Machine-learning estimates for materials that may not exist.

When rhombohedral Sr8ScAlH20 [R-3m] is calculated with ML-r2SCAN, the hole mass is 2.12 mₑ.
When monoclinic MgWO4 [C2/c] is calculated with ML-r2SCAN, the hole mass is 2.57 mₑ.
When Ge3N4 [P2/m] is calculated with ML-r2SCAN, the hole mass is 1.53 mₑ.
We ran ML-r2SCAN on FrTlGeF6 [P-1] and found that its hole mass is 4.7 mₑ.
We ran ML-r2SCAN on Ruddlesden-Popper SrGd2Al2O7 and found that its hole mass is 1.63 mₑ.
We ran ML-r2SCAN+rVV10 on TlMgInBr6 [P1] and found that its hole mass is 2.21 mₑ.
We ran ML-r2SCAN+rVV10 on Rb3Na3Ho4Br18 [P21] and found that its hole mass is 8.9 mₑ.
When orthorhombic Hg4SeS3 [Pmn2_1] is calculated with ML-r2SCAN, the hole mass is 0.86 mₑ.
When orthorhombic BaCaTa2O7 [Immm] is calculated with ML-r2SCAN, the hole mass is 2.48 mₑ.
When hexagonal SrGdZn3GaO7 [P6_3mc] is calculated with ML-r2SCAN, the hole mass is 2.70 mₑ.
We ran ML-r2SCAN on monoclinic BaLa2O4 [P2/m] and found that its hole mass is 2.70 mₑ.
We ran ML-r2SCAN+U on trigonal Ba3Mn2TiO9 [P-3m1] and found that its hole mass is 2.19 mₑ.
When orthorhombic ZnAg2H2F2 [Pbcm] is calculated with ML-r2SCAN+rVV10, the hole mass is 1.21 mₑ.
We ran ML-r2SCAN+rVV10 on Rb3TlIn2Br6 [C2/m] and found that its hole mass is 3.5 mₑ.
We ran ML-HSE06 with spin-orbit coupling where it matters, averaged at 300 K, over all directions on triclinic TlRu2GaSe4 [P-1] and found that its avg. mh* at the HSE06 level is 0.93 mₑ.
We ran ML-HSE06 with spin-orbit coupling where it matters, averaged at 300 K on Li3CdMg2In3As3P3 [Pmm2] (carriers: both) and found that its avg. mh* at the HSE06 level is 0.34 mₑ.
We ran ML-r2SCAN+rVV10 on triclinic C16H10BiNO2 [P-1] and found that its hole mass is 6.0 mₑ.
We ran ML-r2SCAN+rVV10 on HgCdPI [Pmma] and found that its hole mass is 0.71 mₑ.
We ran ML-r2SCAN on orthorhombic YMgAlGeO6 [Ibca] and found that its hole mass is 4.2 mₑ.
When KLiAs2O6 [C2/c] is calculated with ML-r2SCAN, the hole mass is 7.3 mₑ.
When triclinic Se19H14N2Ge4 [P-1] is calculated with ML-r2SCAN+rVV10, the hole mass is 4.5 mₑ.
When monoclinic C14H8CuN4Se2 [C2/c] is calculated with ML-r2SCAN+rVV10, the hole mass is 9.2 mₑ.
We ran ML-r2SCAN on orthorhombic Ge2MgO5 [Pbca] and found that its hole mass is 6.8 mₑ.
We ran ML-r2SCAN on NaGaZrO4 [Pmc21] and found that its hole mass is 2.92 mₑ.
We ran ML-r2SCAN+rVV10 on monoclinic C4H10Cl2N6O4Zn [P2_1/c] and found that its hole mass is 8.5 mₑ.
When Li3Ba4O8 [C2/m] is calculated with ML-r2SCAN+U, the hole mass is 4.3 mₑ.
We ran ML-r2SCAN on orthorhombic Ba2O(SO4) [Ibam] and found that its hole mass is 2.02 mₑ.
When NaSr2LiDy2S6 [P-1] is calculated with ML-r2SCAN, the hole mass is 1.09 mₑ.
We ran ML-r2SCAN+rVV10 on triclinic Si10H12N4OSe [P-1] and found that its hole mass is 3.7 mₑ.
We ran ML-r2SCAN+U+rVV10 on monoclinic Mg3NiCl8 [Cm] and found that its hole mass is 3.21 mₑ.
We ran ML-r2SCAN on cubic Ca4Ru6O19 [I23] and found that its hole mass is 6.4 mₑ.
When rhombohedral Zr3Ni2Hg3S9 [R3] is calculated with ML-r2SCAN+rVV10, the hole mass is 1.71 mₑ.